Throughout this document, values are a machine-learned model's estimates of what the named functional would produce, not calculations or measurements. Some random noise has been added.

In ML-estimated HSE06, the defect binding energy (pair and separate parts all uncharged, positive means bound) associated with the S_i defect and the Sr_Ge substitutional defect side by side in germanium is about 1.6 eV.
In the ML-estimated HSE06 description of one Mo atom in place of a host Ge atom paired with the O_Ge substitutional defect at nearest-neighbour distance in Ge, the binding energy (drop in energy from two distant neutral defects to one neutral pair) is about 2.28 eV.
The table lists the ML-estimated HSE06 pair stabilization energy (energy saved by combining two neutral defects into a neutral complex) for one Al atom in place of a host Ge atom and the Cr interstitial on neighbouring sites in SiGe, ordered as zinc blende (the real alloy is random) as 1.6 eV.
With the ML-estimated HSE06 functional, the stepwise interstitial binding energy for the dopant-decorated vacancy As3V in Ge (Fd-3m) with interstitial Na attached (remark: all defects neutral) works out to 1.71 eV.
The pair binding energy (neutral charge states, negative if unbound) for the nearest-neighbour configuration of an interstitial C atom and substitutional Sb on the Ge site in SiGe, ordered as zinc blende (the real alloy is random), according to ML-estimated HSE06, is 0.92 eV.
ML-estimated HSE06 sequential binding energy (energy with which the preformed neutral cluster holds one further neutral interstitial) for the Ga2V complex in Ge after capturing Nb at an interstitial site: 2.72 eV.
The ML-estimated HSE06 result for the defect binding energy (pair and separate parts all uncharged, positive means bound) of Cl on a host lattice site and the Fe-on-Si substitution in adjacent positions in the Si lattice is 2.3 eV.
In ML-estimated HSE06, the neutral complex binding energy associated with substitutional Ba next to vanadium on the Ge sublattice in germanium is 2.5 eV.
In ML-estimated HSE06, the binding energy (cost of moving the two defects far apart, all species neutral) associated with the nearest-neighbour pair of a single Co interstitial and the Sc interstitial in SiGe, ordered as zinc blende (the real alloy is random) is 1.4 eV.
Applied to interstitial Al paired with vanadium on the Si sublattice at nearest-neighbour distance in SiGe (remark: all defects neutral), ML-estimated HSE06 gives the binding energy as about 1.8 eV.
Method: ML-estimated HSE06; property: pair stabilization energy (energy saved by combining two neutral defects into a neutral complex); structure: Ge with the Ti interstitial sitting right next to Mn on the Ge sublattice; value: about 2.8 eV.
The table lists the ML-estimated HSE06 trap binding energy (last interstitial only, all species neutral, positive if trapped) for the complex formed when one F atom in an interstitial position joins a dopant-vacancy complex of composition Te2V in Ge (Fd-3m) as 1.8 eV.
Next is the first-neighbour pair formed by one La atom in place of a host Ge atom and interstitial B in germanium, where ML-estimated HSE06 puts the pair stabilization energy (energy saved by combining two neutral defects into a neutral complex) at 2.7 eV.
According to ML-estimated HSE06, the capture energy (drop in energy on adding one neutral interstitial to the neutral cluster) for the defect in germanium made by adding an extra vanadium atom between lattice sites to a cluster of one Be substituted next to a vacancy equals about 3.6 eV.
